Machine-learning estimates, not calculations

Within ML-HSE06, the S_O-Y_Zr complex in HfZrO4 (Pc) (an ordered alloy) (remark: shallow levels aren't counted) is found to have an energy of the +7/+5 transition above the valence band top of 0.72 eV.
N on O's site next to interstitial Fe in crystalline InGaZnO4, with Ga and Zn ordered in rows was studied in estimated HSE06 (remark: shallow levels aren't counted), where its +3/+2 level, VBM-referenced equals 0.79 eV.
Within ML-predicted HSE06, the nearest-neighbour configuration of Zr at a site normally held by Ce and Si occupying one Ce site in fluorite CeO2 (remark: shallow levels aren't counted) is found to have a transition level above valence band (+1/0) of 0.85 eV.
Within ML-predicted HSE06, the B_Sc-N_O complex in bixbyite Sc2O3 (remark: shallow levels aren't counted) is found to have a ε(+2/+1) above the valence band maximum of 2.26 eV.
Within surrogate HSE06, a complex of a bromine atom occupying an oxygen site and a Ga_O substitution in rutile SnO2 (remark: shallow levels aren't counted) is found to have a (+4/+2) level measured from the valence band maximum of 1.49 eV.
A hafnium vacancy next to a manganese interstitial in monoclinic HfO2 was studied in ML-predicted HSE06 (remark: shallow levels aren't counted), where its location of ε(+3/+2) above the valence band edge equals 1.33 eV.
Si occupying one Zr site and the Mo-on-Zr substitution on neighbouring sites in monoclinic ZrO2 was studied in estimated HSE06 (remark: shallow levels aren't counted), where its thermodynamic charge transition level (-2/-3) from the valence band equals 5.12 eV.
P on Ga's site next to Sr on Ga's site in wurtzite GaN (P63mc) was studied in ML-predicted HSE06 (remark: shallow levels aren't counted), where its transition level above valence band (+2/+1) equals 0.07 eV.